ML-r2SCAN predicts that Au2La8Ru [#12] has a formation enthalpy of -0.39 eV per atom.